{"compound": "BaCa(CO3)2", "space_group": "P21/m", "system": "K on Ba's site", "method": "ML-r²SCAN with HSE06 band edges", "remark": "further charges may be stable", "transition level above valence band (0/-1) [eV]": 1.41}